Output of a DFT surrogate for materials that may not exist.

Mn2PbBr6F2 [P2_1] by ML-r2SCAN+rVV10 -> estimated least direct gap with spin-orbit coupling 0.98 eV